ML-r2SCAN meta-GGA predicts that an isolated Si solute atom in palladium has an E_sol relative to the pure solute element of -1.83 eV. ML-r2SCAN meta-GGA gives an isolated Cr solute atom in nickel an E_sol relative to the pure solute element of 0.06 eV.